Machine-learning estimates, not calculations

Calculations on vanadium at the Si position neighboring Ga at the C position in 4H-SiC with ML-HSE06 yield an E_bind for Fermi energy at the valence band edge (isolated defects minus complex) of 0.6 eV.
With ML-HSE06, we obtain for a C–Na defect pair (C_i–Na_Ga) in beta-Ga2O3 (#12) an E_bind for Fermi energy at the conduction band edge (isolated defects minus complex) of 0.59 eV.
With surrogate HSE06, we obtain for a Na–Na defect pair (Na_i–Na_Si) in Si-I an E_bind for (Na_Si–Na_i)⁰ formed from Na_Si¹⁻ + Na_i¹⁺ (isolated defects minus complex) of 0.96 eV.
With ML-predicted HSE06, we obtain for C on O's site next to interstitial vanadium (V, which isn't a vacancy) in alpha-Al2O3 (R-3c) (remark: shallow levels aren't counted) a triple donor level (3+/2+) above Ev of 1.88 eV.
Calculations on Ag on Ga's site next to a vacancy of N in wurtzite GaN (P63mc) with ML-HSE06 yield an E_bind for (Ag_Ga–V_N)¹⁺ formed from Ag_Ga⁰ + V_N¹⁺ (isolated defects minus complex) of 2.57 eV.
Calculations on a Sr–Ba defect pair (Sr_Zr–Ba_Zr) in monoclinic ZrO2 with estimated HSE06 yield an E_bind for (Ba_Zr–Sr_Zr)⁴⁻ formed from Ba_Zr²⁻ + Sr_Zr²⁻ (isolated defects minus complex) of -0.33 eV.
Calculations on B on Hf's site next to Be on Hf's site in HfO2 (Pca21) with ML-HSE06 yield an E_bind for (B_Hf–Be_Hf)¹⁺ formed from B_Hf⁰ + Be_Hf¹⁺ (isolated defects minus complex) of 1.58 eV.
With surrogate HSE06, we obtain for a Mg–Be defect pair (Mg_Hf–Be_Hf) in monoclinic ordered Hf0.5Zr0.5O2 (#7) (ordered arrangement of the alloy atoms) an E_bind for (Be_Hf–Mg_Hf)¹⁻ formed from Be_Hf⁰ + Mg_Hf¹⁻ (isolated defects minus complex) of 1.57 eV.
With ML-HSE06, we obtain for interstitial Br diffusion in zinc-blende BAs (#216) (+3 charge state) a migration barrier of 2.33 eV.
Calculations on Mo migration by the interstitial mechanism in C (Fd-3m) (diamond-cubic, charge +2) with ML-predicted HSE06 yield a migration barrier of 3.38 eV.
Calculations on a S–Cl defect pair (S_N–Cl_N) in cubic BN (#216) with ML-estimated HSE06 yield an E_bind for (Cl_N–S_N)³⁺ formed from Cl_N²⁺ + S_N¹⁺ (isolated defects minus complex) of -1.57 eV.
With ML-predicted HSE06, we obtain for a vacancy–Sn defect pair (V_Ti–Sn_Sr) in tetragonal SrTiO3 (#140) (remark: shallow levels aren't counted) a transition level (2+/2-) above Ev of 1.14 eV.
Calculations on a Be–Sr defect pair (Be_i–Sr_Si) in alpha-quartz SiO2 (#154) with surrogate HSE06 yield an E_bind for (Sr_Si–Be_i)¹⁺ formed from Sr_Si¹⁻ + Be_i²⁺ (isolated defects minus complex) of 4 eV.
With ML-HSE06, we obtain for an Y–Mg defect pair (Y_Ga–Mg_Zn) in monoclinic InGaZnO4 (#10) (ordered arrangement of the alloy atoms) an E_bind for Fermi energy at the conduction band edge (isolated defects minus complex) of 0.01 eV.